ML estimates (not simulated directly):

We ran ML-DFT-r2SCAN on a (01-12)-oriented surface of Hf3VNi2 in P-3m1, #164 and found that its electron work function is 3.95 eV. We ran ML-DFT-r2SCAN on a (103)-oriented surface of CaLaCo4Ge4 in P4/mmm, #123 and found that its electron work function is 3.88 eV.